Ba4 Ni1 O5 in Immm, (0 1 0) slab by ML-r2SCAN+U -> ionization potential 2.98 eV